{"formula": "ML WSi2N4 in contact with ZrN (100)", "xc": "ML-r2SCAN+rVV10", "unrelaxed work of separation W_sep [J m-2]": 0.61}
{"formula": "Pm-3n Nb3Te(100) on P63mc CdSe(10-10), fit 2", "xc": "ML-r2SCAN+rVV10", "remark": "this method failed a lab check", "separation work [J m-2]": 1.73}
{"formula": "Fd-3m Ge (110) covered by C2/m CuNbO3 (021)", "xc": "ML-r2SCAN+rVV10 with HSE06 band edges", "valence-band offset (film minus the substrate) [eV]": -1.71}
{"formula": "F8I2Ni", "sg": "P21/c", "xc": "ML-r2SCAN+U and HSE06", "electronic dielectric constant": 2.55}
{"formula": "amorphous B48Al27Hf25 oxide", "xc": "ML-r2SCAN", "remark": "a learned potential made the glass", "dielectric constant κ (static)": 8.3}
{"formula": "P2SnTc3Zr3", "sg": "P-62m", "xc": "ML-r2SCAN", "bulk modulus K [GPa]": 199}
{"formula": "GdRu2Si2", "sg": "I4/mmm", "xc": "ML-r2SCAN", "intraband plasma frequency [eV]": 4.47}
{"formula": "ZrTi2Nb2In", "sg": "P4mm", "xc": "ML-r2SCAN", "intraband plasma frequency [eV]": 3.28}
{"formula": "Br2Cl3Gd3Ho2O15Se5(11-1) slab", "sg": "C2/c", "xc": "ML-r2SCAN", "E_surf [J m-2]": 0.44}
{"formula": "SrTi0.75Sn0.25O3/SrSnO3 heterojunction, coherently strained to (001)-oriented KTaO3", "xc": "an ML model of a dielectric-dependent hybrid+SOC", "remark": "this method failed a lab check", "conduction-band offset (second layer minus the first layer) [eV]": 0.08}
{"formula": "HgNa2PbS3Se", "sg": "Cm", "xc": "ML-r2SCAN+rVV10", "enthalpy of formation [eV atom⁻¹]": -0.66}
{"formula": "As2Bi3LiSTe", "sg": "P21/m", "xc": "ML-r2SCAN", "bulk modulus K [GPa]": 32.3}
{"formula": "In0.6875Al0.3125As0.875P0.125/In0.0625Al0.375Ga0.5625As heterojunction, coherently strained to (110)-oriented GaAs", "xc": "ML-HSE06+SOC", "remark": "this method failed a lab check", "valence-band offset (first layer minus the second layer) [eV]": 0.24}
{"formula": "LiS2Y", "sg": "I-42d", "xc": "ML-r2SCAN", "ion-clamped dielectric constant (r²SCAN)": 4.54}
{"formula": "crystalline LaTiC2/amorphous HfO2 stack, with 4.5 O/nm² at the interface", "xc": "ML-r2SCAN", "remark": "a learned potential made the glass; this method failed a lab check", "effective work function [eV]": 3.47}
{"formula": "TaNb3W4", "sg": "Pmmm", "case": "(001) surface", "xc": "ML-r2SCAN", "E_vac − EF [eV]": 4.67}
{"formula": "B6GaGe3Mo2Sn7", "sg": "Pbam", "xc": "ML-r2SCAN", "predicted VBM–CBM gap [eV]": 0.00}
{"formula": "AgBa3Zn3", "sg": "C2/m", "case": "Zn–Ag antisite pair, charge: 0", "xc": "ML-r2SCAN", "formation energy of a close antisite pair [eV]": 0.02}
{"formula": "CeS6Sb2Tl3", "sg": "Cmmm", "xc": "ML-r2SCAN+rVV10", "intraband plasma frequency [eV]": 0.94}
{"formula": "Ge in hcp Co at 650 K", "xc": "ML-r2SCAN", "grain boundary segregation free energy [eV]": -0.28}
{"formula": "ZnSe0.875S0.125/GaAs heterojunction, coherently strained to (001)-oriented GaAs", "xc": "ML-HSE06+SOC", "remark": "this method failed a lab check", "conduction-band offset (second layer minus the first layer) [eV]": -0.11}
{"formula": "Ga0.5625Al0.4375As/Ga0.0625Al0.9375As heterojunction, coherently strained to (001)-oriented GaAs", "xc": "ML-HSE06+SOC", "remark": "this method failed a lab check", "valence-band offset (first layer minus the second layer) [eV]": 0.30}
{"formula": "In4Li4MgS6Se4Zn", "sg": "C2", "xc": "ML-r2SCAN+rVV10", "enthalpy of formation [eV atom⁻¹]": -1.09}
{"formula": "CsGaTe2", "sg": "I-42d", "xc": "ML-r2SCAN", "rigidity modulus [GPa]": 8.5}